Within ML-r²SCAN+rVV10 with HSE06 band edges, the P63/mmc Ti2AlC(0001)/P-3m1 Sm2O2S(01-11) interface (remark: this method failed a lab check; 4f levels left out) is found to have a φ_Bn of 0.5 eV.